Estimates, from a fitted model

For each compound: ML-estimated band-gap energy [eV]; ML-estimated hardness [gigapascals]; ML-estimated polycrystalline bulk modulus [GPa]; ML-estimated Young's modulus [GPa]
In0.87Ni0.13NbO4 | 3.86, 8.3, 188, 180
Si2BRh3S3 | 1.26, 9.3, 154, 200
Li3GaS3 | 3.93, 2.41, 40.1, 58
Sr0.92Ba0.08Cu2GeSe4 | 1.88, 2.49, 47.6, 57
CuSb5.85Bi0.15S2O16 | 2.34, 3.51, 40.2, 51
InGaZn0.98Mg0.02O4 | 3.40, 8.2, 176, 174
Cs2Tl3Ge6V3O22 | 2.97, 4.16, 51, 65
NaCl0.7Br0.3 | 7.56, 0.175, 24.2, 33.6
LaSrSbO | 1.37, 3.92, 59, 76
BaHg0.96Zn0.04GeSe4 | 2.44, 1.70, 30.2, 39.9
Sr2Mg0.27Zn0.73TeSe6 | 1.69, 2.41, 38.0, 50
CaGaO5Ta | 4.38, 6.7, 116, 137
Nb11Mn5O30 | 2.30, 7.5, 154, 168
MgBr1.4Cl0.6 | 6.41, 0.74, 22.3, 30.9
Sr2Mn0.98Al0.02Ge2S6O | 3.19, 2.51, 48.1, 52
TlSb0.97Ta0.03O2 | 2.40, 1.41, 26.5, 34.4